Estimated by a model fitted to DFT

tetragonal SnO, tantalum–boron complex (Ta_Sn–B_Sn); ML-estimated HSE06; pair binding energy for neutral defects (> 0 is attractive) 0.59 eV
tetragonal ZrO2, chromium hopping between interstitial positions, charge state +2; surrogate r²SCAN; migration barrier 2.26 eV
hexagonal La2O3 (#164), copper–strontium complex (Cu_i–Sr_La); ML-predicted HSE06 (remark: shallow levels aren't counted); (0/-2) CTL above the VBM 4.64 eV
ZnO, gallium–carbon complex (Ga_O–C_Zn); ML-predicted HSE06 (remark: shallow levels aren't counted); (+1/-1) CTL above the VBM 2.53 eV
AlN, potassium–bromine complex (K_Al–Br_N); ML-estimated HSE06 (remark: shallow levels aren't counted); (+1/0) CTL above the VBM 1.16 eV
4H-SiC, antimony–phosphorus complex (Sb_C–P_Si); estimated HSE06; pair binding energy for P_Si^{•} + Sb_C^{•} → (P_Si-Sb_C)^{••} (> 0 is attractive) -0.27 eV
bixbyite In2O3 (#206), interstitial vanadium next to substitutional lanthanum on the indium site; ML-predicted HSE06; pair binding energy for neutral defects (> 0 is attractive) 0.21 eV
rutile GeO2, nitrogen–sodium complex (N_i–Na_Ge); ML-predicted HSE06; pair binding energy for neutral defects (> 0 is attractive) 3.85 eV
zinc-blende SiGe, gallium–silver complex (Ga_Si–Ag_Ge), an ordered alloy; surrogate HSE06 (remark: shallow levels aren't counted); (0/-1) CTL above the VBM 0.37 eV
diamond cubic Si (Fd-3m), Pt on Si's site next to interstitial Be; ML-HSE06 (remark: shallow levels aren't counted); (+1/0) CTL above the VBM 0.43 eV
2H-WSe2, manganese–lithium complex (Mn_i–Li_i); ML-HSE06 (remark: shallow levels aren't counted); (+2/+1) CTL above the VBM 0.94 eV
alpha-Al2O3, beryllium–lithium complex (Be_i–Li_Al); surrogate HSE06; pair binding energy for Fermi energy at mid-gap (> 0 is attractive) 2.81 eV